{"formula": "CuS on Ga2AsSb(001)", "xc": "ML-r2SCAN", "specific interface energy γ_i [J/m^2]": 0.16}
{"formula": "LaIr2 on diamond(111)", "xc": "ML-r2SCAN", "specific interface energy γ_i [J/m^2]": 3.74}
{"formula": "AlP(001)/ScSn2 interface", "xc": "ML-r2SCAN", "specific interface energy γ_i [J/m^2]": 0.30}
{"formula": "GaSb(001)/IrSi interface", "xc": "ML-r2SCAN", "specific interface energy γ_i [J/m^2]": 1.09}
{"formula": "InAs(001)/BaSi6 interface", "xc": "ML-r2SCAN", "specific interface energy γ_i [J/m^2]": -0.66}
{"formula": "Si(110)/ZrGa2 interface, with interfacial Ge", "xc": "ML-r2SCAN", "specific interface energy γ_i [J/m^2]": 0.89}
{"formula": "CdSe(0001)/Cr3Si interface", "xc": "ML-r2SCAN", "specific interface energy γ_i [J/m^2]": 1.68}
{"formula": "GaN(000-1)/TaB2 interface", "xc": "ML-r2SCAN", "specific interface energy γ_i [J/m^2]": 0.08}
{"formula": "AlGaAs2(001)/Er3Si5 interface", "xc": "ML-r2SCAN", "specific interface energy γ_i [J/m^2]": -0.01}
{"formula": "AlGaAs2(110)/LaRh2 interface", "xc": "ML-r2SCAN", "specific interface energy γ_i [J/m^2]": -0.07}
{"formula": "CdSe(000-1)/V3B2 interface", "xc": "ML-r2SCAN", "specific interface energy γ_i [J/m^2]": 1.20}
{"formula": "4H-SiC(000-1)/AuGa2 interface", "xc": "ML-r2SCAN", "specific interface energy γ_i [J/m^2]": 1.55}
{"formula": "LaCu2 on c-BN(001)", "xc": "ML-r2SCAN", "specific interface energy γ_i [J/m^2]": 3.18}
{"formula": "diamond(001)/Y2C interface", "xc": "ML-r2SCAN", "specific interface energy γ_i [J/m^2]": 2.88}
{"formula": "Si(111)/Ca5Ge3 interface", "xc": "ML-r2SCAN", "specific interface energy γ_i [J/m^2]": 0.32}
{"formula": "H-terminated diamond(111)/ScNi interface", "xc": "ML-r2SCAN", "specific interface energy γ_i [J/m^2]": 0.37}
{"formula": "Ge(001)/TiRh3 interface", "xc": "ML-r2SCAN", "specific interface energy γ_i [J/m^2]": 0.19}
{"formula": "ZnTe(110)/TiSe interface", "xc": "ML-r2SCAN", "specific interface energy γ_i [J/m^2]": 0.60}
{"formula": "diamond(110)/LaIr5 interface", "xc": "ML-r2SCAN", "specific interface energy γ_i [J/m^2]": 3.72}
{"formula": "ZnTe(110)/AuZn interface", "xc": "ML-r2SCAN", "specific interface energy γ_i [J/m^2]": 0.73}
{"formula": "InGaP2(110)/PtPb4 interface", "xc": "ML-r2SCAN", "specific interface energy γ_i [J/m^2]": 0.59}
{"formula": "GaN(0001)/Sn interface", "xc": "ML-r2SCAN", "specific interface energy γ_i [J/m^2]": 1.13}
{"formula": "ZnO(0001)/Zr2Rh interface", "xc": "ML-r2SCAN", "specific interface energy γ_i [J/m^2]": -5.60}
{"formula": "H-terminated diamond(001)/TiPt8 interface", "xc": "ML-r2SCAN", "specific interface energy γ_i [J/m^2]": 1.88}